Learned estimates of DFT results for materials that may not exist (not simulated directly).

Formula  Symmetry  System  Method  Remark  Result
amorphous Si64N18C10H8 at 2.586 g/cm³  -  -  ML-r2SCAN+rVV10  a learned potential made the glass  per-atom formation energy -0.13 eV atom⁻¹
CaGeO3  P-1  interstitial Ca  ML-r2SCAN with HSE06 band edges  further charges may be stable  trap level Et − Ev (+/0) 4.31 eV